Estimated by a model fitted to DFT

Calculations on P-43m Cu3VS4(110) on Pnma YF3(010) with ML-estimated r²SCAN+rVV10 yield a work of interfacial separation of 0.46 J m⁻².
With ML-estimated r²SCAN+rVV10, we obtain for CaCN$_{2}$(11$\bar{2}$0) [R$\bar{3}$m] deposited on CaNb$_{2}$O$_{6}$(100) [Pbcn] a work of interfacial separation of 1.24 J m⁻².
Calculations on YZn(100) [Pm$\bar{3}$m] deposited on RbAlF$_{4}$(001) [P4/mbm] with ML-estimated r²SCAN+rVV10 (remark: this method failed a lab check: work of separation) yield a work of interfacial separation of 0.22 J m⁻².
Calculations on TiAl(101) [P4/mmm] deposited on Pt$_{2}$Si(100) [I4/mmm] with ML-estimated r²SCAN+rVV10 yield a work of interfacial separation of 3.58 J m⁻².
Calculations on P-3m1 PdTe2(0001) on P-421m AgYTe2(101) with ML-estimated r²SCAN+rVV10 (remark: this method failed a lab check: work of separation) yield a work of interfacial separation of 0.48 J m⁻².
With ML-estimated r²SCAN+rVV10, we obtain for Hf(0001) [P6$_{3}$/mmc] deposited on RbSmO$_{2}$(10$\bar{1}$4) [R$\bar{3}$m] (remark: this method failed a lab check: work of separation) a work of interfacial separation of 1.57 J m⁻².
Calculations on F-43m CdSe(110) on Pnma Sr3GeO(100) with ML-estimated r²SCAN+rVV10 yield a work of interfacial separation of 1.08 J m⁻².
With ML-estimated r²SCAN+rVV10, we obtain for Pnma NiGe(101) on F-43m ScNiBi(110) (remark: this method failed a lab check: work of separation) a work of interfacial separation of 2.34 J m⁻².
With ML-estimated r²SCAN+rVV10, we obtain for PdS(001) [P4$_{2}$/m] deposited on HfPdSn(100) [F$\bar{4}$3m] a work of interfacial separation of 2.74 J m⁻².
With ML-estimated r²SCAN+rVV10, we obtain for Sr(001)/YAlO$_{3}$(100) (orthorhombic perovskite structure) (remark: this method failed a lab check: a work of adhesion's change between two substrates) a work of separation (WoS) of 0.89 J m⁻².
Calculations on IrGe(011) [Pnma] deposited on NiAs(10$\bar{1}$0) [P6$_{3}$/mmc] with ML-estimated r²SCAN+rVV10 yield a work of interfacial separation of 1.74 J m⁻².
With ML-estimated r²SCAN+rVV10, we obtain for Bi$_{2}$Te$_{3}$(0001) [R$\bar{3}$m] deposited on BaMg$_{2}$Bi$_{2}$(0001) [P$\bar{3}$m1] a work of interfacial separation of 0.36 J m⁻².
With ML-estimated r²SCAN+rVV10, we obtain for Ta$_{2}$N(10$\bar{1}$0) [P$\bar{3}$1m] deposited on W(100) [Pm$\bar{3}$n] a work of interfacial separation of 6.05 J m⁻².
With ML-estimated r²SCAN+rVV10, we obtain for NbO(110) [Pm$\bar{3}$m] deposited on GeO$_{2}$(100) [P4$_{2}$/mnm] (remark: this method failed a lab check: work of separation) a work of interfacial separation of 1.85 J m⁻².
With ML-estimated r²SCAN+rVV10, we obtain for I41/amd MoB(001) on P-4m2 Si3Ge(112) [diamond structure (110)] (remark: this method failed a lab check: work of separation) a work of interfacial separation of 2.68 J m⁻².
Calculations on Nb(110) [Im$\bar{3}$m] deposited on LiTl(110) [Pm$\bar{3}$m] with ML-estimated r²SCAN+rVV10 yield a work of interfacial separation of 2.11 J m⁻².